Zn(Te2H3O2)2·2H2O in C2/c, (111) surface
functional: ML-r²SCAN+rVV10
ionization energy: 5.6 eV

BaHfF6 in Pm, (001) surface
functional: ML-r²SCAN
ionization energy: 9.2 eV